According to ML-HSE06, La9CoCuIr3Pd4 (space group No. 63) has an estimated VBM–CBM gap of 0.00 eV.
At the ML-HSE06 level, AlPO5 (space group No. 9) shows an estimated VBM–CBM gap of 5.76 eV.
At the ML-HSE06 level, NiAl4GeO9 (space group No. 9) shows an estimated VBM–CBM gap of 4.90 eV.
According to ML-HSE06, Y2SSe2 (space group No. 71) has an estimated VBM–CBM gap of 2.22 eV.
According to ML-HSE06, GeTeCl2 (space group No. 11) has an estimated VBM–CBM gap of 1.80 eV.
At the ML-HSE06 level, Ra3Y2MoO9 (space group No. 164) shows an estimated VBM–CBM gap of 3.16 eV.
According to ML-HSE06, Ag2InSbTe4 (space group No. 82) has an estimated VBM–CBM gap of 0.85 eV.
According to ML-HSE06, As2O5 (space group No. 51) has an estimated VBM–CBM gap of 2.97 eV.
According to ML-HSE06, Ba7FeNiAgSb3Pd2 (space group P-6m2) has an estimated VBM–CBM gap of 0.05 eV.
According to ML-HSE06, Na2SnH2F8 (space group C2/m) has an estimated VBM–CBM gap of 7.75 eV.
At the ML-HSEsol level, NbAlZn5In3N9 (space group No. 2) shows an estimated VBM–CBM gap of 1.95 eV.
According to ML-HSE06, AgNO2F2 (space group C2/c) has an estimated VBM–CBM gap of 3.66 eV.